## Al(100) [Fm3̄m]/Ga₇Te₁₀(011̄2) [R32] Schottky contact
ML-r2SCAN+rVV10 with HSE06 band edges results
remark: this method failed a lab check
φ_Bn: 0.80 eV

## TiSi₂(021) [Cmcm]/La₂O₃(0001) [P3̄m1] Schottky contact
ML-r2SCAN+rVV10 with HSE06 band edges results
remark: this method failed a lab check
φ_Bn: 1.75 eV

## Ir(100) [Fm3̄m]/K₂PtS₂(001) [Immm] Schottky contact
ML-r2SCAN+rVV10 with HSE06 band edges results
remark: this method failed a lab check
φ_Bn: 1.84 eV

## ErMg(111) [Pm3̄m]/NaCl(100) [Fm3̄m] Schottky contact
ML-r2SCAN+rVV10 with HSE06 band edges results
remark: this method failed a lab check; 4f levels left out
φ_Bn: 0.87 eV

## Na(110) [Im3̄m]/LaSeF(101̄0) [P6₃/mmc] Schottky contact
ML-r2SCAN+rVV10 with HSE06 band edges results
remark: this method failed a lab check
φ_Bn: -0.10 eV

## AuSn(0001) [P6₃/mmc]/Ge(100) [Fd3̄m] Schottky contact, lattice match 3
ML-r2SCAN+rVV10 with HSE06 band edges results
remark: this method failed a lab check
φ_Bn: 0.70 eV

## Mo₂N(001) [I4₁/amd]/Ba₂ZnN₂(101) [I4/mmm] Schottky contact
ML-r2SCAN+rVV10 with HSE06 band edges results
remark: this method failed a lab check
φ_Bn: 0.12 eV

## Fd-3m Ti2C(100) on R-3c RhF3(01-12)
ML-r2SCAN+rVV10 with HSE06 band edges results
remark: this method failed a lab check
φ_Bn: 1.40 eV

## NbN(100) [Fm3̄m]/HoErO₃(100) [Pm3̄m] Schottky contact
ML-r2SCAN+rVV10 with HSE06 band edges results
remark: this method failed a lab check; 4f levels left out
φ_Bn: 1.24 eV

## Fm-3m Cu(110) on Fm-3m K2O(111)
ML-r2SCAN+rVV10 with HSE06 band edges results
remark: this method failed a lab check
φ_Bn: 2.40 eV

## CuAl₂(110) [I4/mcm]/Sr₃Sn₂O₇(100) [Cmcm] Schottky contact
ML-r2SCAN+rVV10 with HSE06 band edges results
remark: this method failed a lab check
φ_Bn: -0.09 eV

## Pm-3m ZrRu(100) on Pnma NdGaO3(001)
ML-r2SCAN+rVV10 with HSE06 band edges results
remark: this method failed a lab check; 4f levels left out
φ_Bn: 1.79 eV

## R-3m Ti5Al2C3(0001) on 6H SiC(0001)B
ML-r2SCAN+rVV10 with HSE06 band edges results
remark: this method failed a lab check
φ_Bn: 0.50 eV

## P-6m2 MoP(10-10) on R-3c InF3(0001)
ML-r2SCAN+rVV10 with HSE06 band edges results
remark: this method failed a lab check
φ_Bn: 1.38 eV

## TiAl(110) [P4/mmm]/ZnS(111)A [F4̄3m] Schottky contact
ML-r2SCAN+rVV10 with HSE06 band edges results
remark: this method failed a lab check
φ_Bn: 1.37 eV

## CoSi₂(111) [Fm3̄m]/MoS₂(0001) [R3m] Schottky contact
ML-r2SCAN+rVV10 with HSE06 band edges results
remark: this method failed a lab check
φ_Bn: 0.81 eV

## Nb₅Se₄(110) [I4/m]/MgBr₂(0001) [P3̄m1] Schottky contact
ML-r2SCAN+rVV10 with HSE06 band edges results
remark: this method failed a lab check
φ_Bn: 0.99 eV

## Ibam V6Si5(010) on P-3m1 Ge2Sb2Te5(0001)
ML-r2SCAN+rVV10 with HSE06 band edges results
remark: this method failed a lab check
φ_Bn: 0.07 eV

## Pt₂Si(100) [I4/mmm]/GaP(110) [F4̄3m] Schottky contact
ML-r2SCAN+rVV10 with HSE06 band edges results
remark: this method failed a lab check
φ_Bn: 1.23 eV

## Cu(110) [Fm3̄m]/LiMgF₃(010) [Pnma] Schottky contact
ML-r2SCAN+rVV10 with HSE06 band edges results
remark: this method failed a lab check
φ_Bn: 3.88 eV

## ZrTe(101̄0) [P6̄m2]/Sr₂Nb₂O₇(010) [Cmc2₁] Schottky contact
ML-r2SCAN+rVV10 with HSE06 band edges results
remark: this method failed a lab check
φ_Bn: 1.12 eV

## Pa(101) [I4/mmm]/Rb₂Te(110) [Fm3̄m] Schottky contact
ML-r2SCAN+rVV10 with HSE06 band edges results
remark: this method failed a lab check
φ_Bn: 0.15 eV

## I4/mmm Hf3Te2(001) on Fd-3m C(111)
ML-r2SCAN+rVV10 with HSE06 band edges results
remark: this method failed a lab check
φ_Bn: 3.83 eV

## P4/mbm Ta3B2(100) on R-3m CdCl2(0001)
ML-r2SCAN+rVV10 with HSE06 band edges results
remark: this method failed a lab check
φ_Bn: 0.41 eV

## Ag(100) [Fm3̄m]/SiSe₂(010) [Ibam] Schottky contact
ML-r2SCAN+rVV10 with HSE06 band edges results
remark: this method failed a lab check
φ_Bn: 0.33 eV

## Ru(101̄1) [P6₃/mmc]/BaCu₂Se₂(100) [Pnma] Schottky contact
ML-r2SCAN+rVV10 with HSE06 band edges results
remark: this method failed a lab check
φ_Bn: 0.93 eV

## Fd-3m LaNi2(111) on R-3m SnSb2Te4(0001)
ML-r2SCAN+rVV10 with HSE06 band edges results
remark: this method failed a lab check
φ_Bn: -0.05 eV

## Fd-3m LaRu2(100) on Fm-3m CaO(100)
ML-r2SCAN+rVV10 with HSE06 band edges results
remark: this method failed a lab check
φ_Bn: 1.76 eV

## Pt(111) [Fm3̄m]/CdAl₂O₄(111) [Fd3̄m] Schottky contact, lattice match 2
ML-r2SCAN+rVV10 with HSE06 band edges results
remark: this method failed a lab check
φ_Bn: 2.42 eV

## ErMg(110) [Pm3̄m]/RuAs₂(010) [Pnnm] Schottky contact
ML-r2SCAN+rVV10 with HSE06 band edges results
remark: this method failed a lab check; 4f levels left out
φ_Bn: 0.01 eV

## Ti(0001) [P6₃/mmc]/AgAlO₂(101̄0) [P6₃/mmc] Schottky contact
ML-r2SCAN+rVV10 with HSE06 band edges results
remark: this method failed a lab check
φ_Bn: 0.75 eV

## Al(111) [Fm3̄m]/Ag₃PS₄(010) [Pmn2₁] Schottky contact, lattice match 2
ML-r2SCAN+rVV10 with HSE06 band edges results
remark: this method failed a lab check
φ_Bn: 1.06 eV